Estimated by a model fitted to DFT

Calculations on a film of cubic TmMg(100) on orthorhombic Si2N2O(110) with ML-r2SCAN+rVV10 (remark: this method failed a lab check: work of separation) yield a work of separation per unit area of 2.9 J/m^2.
Calculations on a film of zinc-blende AlSb(110) on cation-ordered rock-salt Li3NbO4(110) with ML-r2SCAN+rVV10 yield a work of separation per unit area of 0.7 J/m^2.